These calculated values have been blurred a little, so none is exact.

In the case of a Σ13(510) grain boundary in Mo with C at interstitial site 1 and O at the roomy substitutional site, the segregation energy per defect from approximate r2SCAN (VASP, on a learned potential's structure, cutoff ev: 450, mesh ang: 32, semicore: True) is -2.18 eV.
According to approximate r2SCAN+rVV10 with HSE06 band edges, the electron barrier from the lower sheet into the upper for WS2 on MoTe2 equals 0.13 eV.
The migration barrier (in all three dimensions) obtained with approximate r2SCAN for Ta-vacancy-assisted migration of Ta-site Mn in bcc elemental tantalum (#229) is about 1.16 eV.
Method: approximate HSE06 + SOC; property: hole barrier from the first layer into the second; structure: Al0.625Ga0.375P/GaAs0.3125P0.6875 on Al0.625Ga0.375P(110); value: -0.91 eV.
